Task: estimate the ML-DFT (r2SCAN) result for monoclinic Y3Ga2Sb3O12 [Pc].
Answer: mean linear thermal expansion at 300 K 7 ppm/K

Task: estimate the ML-r2SCAN, quasi-harmonic to first order result for Ho2Ti2N3 [C2/m].
Answer: mean linear thermal expansion at 300 K by r2SCAN 7 10⁻⁶/K

Q: What does ML-DFT (r2SCAN) give for cubic potassium hexafluoroaluminate [Fm-3m]?
A: The mean linear thermal expansion at 300 K is 27 ppm/K.

Q: What does ML-r2SCAN, quasi-harmonic to first order give for monoclinic Ca3SeO6 [P21/c]?
A: The mean linear thermal expansion at 300 K by r2SCAN is 10 10⁻⁶/K.

Task: estimate the ML-r2SCAN, quasi-harmonic to first order result for hexagonal MgAuAs [P63mc].
Answer: mean linear thermal expansion at 300 K by r2SCAN 17 10⁻⁶/K

Task: estimate the ML-r2SCAN+rVV10, quasi-harmonic to first order result for tetragonal CaBiO2Cl [I4mm].
Answer: mean linear thermal expansion at 300 K by r2SCAN 18 10⁻⁶/K

Task: estimate the ML-DFT (r2SCAN) result for trigonal CuSi4Ir3 [P-3].
Answer: mean linear thermal expansion at 300 K 7 ppm/K

Q: What does ML-DFT (r2SCAN) give for TiW4Si3 [I4/mcm]?
A: The mean linear thermal expansion at 300 K is 6 ppm/K.

Q: What does ML-r2SCAN, quasi-harmonic to first order give for tetragonal Li6MnO4 [P4/mcc]?
A: The mean linear thermal expansion at 300 K by r2SCAN is 20 10⁻⁶/K.

Q: What does ML-r2SCAN, quasi-harmonic to first order give for cubic Fr4BaCa2CdF12 [Fm-3m]?
A: The mean linear thermal expansion at 300 K by r2SCAN is 19 10⁻⁶/K.

Task: estimate the ML-r2SCAN, quasi-harmonic to first order result for Ca5Ru2Bi [I4/mcm].
Answer: mean linear thermal expansion at 300 K by r2SCAN 16 10⁻⁶/K

Q: What does ML-r2SCAN, quasi-harmonic to first order give for rhombohedral Y3ScNi8 [R3m]?
A: The mean linear thermal expansion at 300 K by r2SCAN is 12 10⁻⁶/K.

Task: estimate the ML-r2SCAN, quasi-harmonic to first order result for orthorhombic Y9Mn3V4O24 [Cmc21].
Answer: mean linear thermal expansion at 300 K by r2SCAN 8 10⁻⁶/K

Task: estimate the ML-r2SCAN+rVV10 result for NiAs2 [Pnnm].
Answer: mean linear thermal expansion at 300 K 10 ppm/K

Q: What does ML-DFT (r2SCAN) give for rhombohedral lanthanum aluminate [R-3c]?
A: The mean linear thermal expansion at 300 K is 8 ppm/K.

Task: estimate the ML-r2SCAN, quasi-harmonic to first order result for rhombohedral TbYAlZn [R-3].
Answer: mean linear thermal expansion at 300 K by r2SCAN 13 10⁻⁶/K

Q: What does ML-r2SCAN, quasi-harmonic to first order give for CuSi2 [I4/mmm]?
A: The mean linear thermal expansion at 300 K by r2SCAN is 15 10⁻⁶/K.

Task: estimate the ML-r2SCAN, quasi-harmonic to first order result for orthorhombic BiSc3O6 [Pbcm].
Answer: mean linear thermal expansion at 300 K by r2SCAN 8 10⁻⁶/K

Task: estimate the ML-DFT (r2SCAN) result for cubic Ba2BiTaO6 [Fm-3m].
Answer: mean linear thermal expansion at 300 K 9 ppm/K

Task: estimate the ML-r2SCAN, quasi-harmonic to first order result for hexagonal La7Y [P-6m2].
Answer: mean linear thermal expansion at 300 K by r2SCAN 12 10⁻⁶/K

Q: What does ML-r2SCAN, quasi-harmonic to first order give for tetragonal Ho2Zn [I4/mcm]?
A: The mean linear thermal expansion at 300 K by r2SCAN is 13 10⁻⁶/K.

Q: What does ML-DFT (r2SCAN) give for tetragonal VFe2Rh7 [I-4]?
A: The mean linear thermal expansion at 300 K is 9 ppm/K.

Task: estimate the ML-r2SCAN, quasi-harmonic to first order result for tetragonal U3Ta2Cu6Ge8 [P4/mmm].
Answer: mean linear thermal expansion at 300 K by r2SCAN 12 10⁻⁶/K

Task: estimate the ML-r2SCAN, quasi-harmonic to first order result for monoclinic LiP3O8 [P21/c].
Answer: mean linear thermal expansion at 300 K by r2SCAN 16 10⁻⁶/K

Q: What does ML-r2SCAN, quasi-harmonic to first order give for orthorhombic CoCa8O14 [Pbam]?
A: The mean linear thermal expansion at 300 K by r2SCAN is 13 10⁻⁶/K.

Q: What does ML-r2SCAN+rVV10, quasi-harmonic to first order give for monoclinic CaRh2Sb2 [C2/c]?
A: The mean linear thermal expansion at 300 K by r2SCAN is 10 10⁻⁶/K.

Task: estimate the ML-r2SCAN, quasi-harmonic to first order result for tetragonal RuTiO4 [I41md].
Answer: mean linear thermal expansion at 300 K by r2SCAN 5 10⁻⁶/K

Q: What does ML-r2SCAN, quasi-harmonic to first order give for tetragonal Y2RuCu3Si4 [P-4m2]?
A: The mean linear thermal expansion at 300 K by r2SCAN is 11 10⁻⁶/K.

Q: What does ML-DFT (r2SCAN) give for tetragonal barium pernitride [I4/mmm]?
A: The mean linear thermal expansion at 300 K is 18 ppm/K.

Task: estimate the ML-DFT (r2SCAN) result for trigonal Y2Ge3Sb12O27 [P-3m1].
Answer: mean linear thermal expansion at 300 K 7 ppm/K

Task: estimate the ML-r2SCAN, quasi-harmonic to first order result for V5Se2N3 [R-3m].
Answer: mean linear thermal expansion at 300 K by r2SCAN 9 10⁻⁶/K

Q: What does ML-r2SCAN, quasi-harmonic to first order give for triclinic Ti2Cu2Tc2HgO13 [P1]?
A: The mean linear thermal expansion at 300 K by r2SCAN is 10 10⁻⁶/K.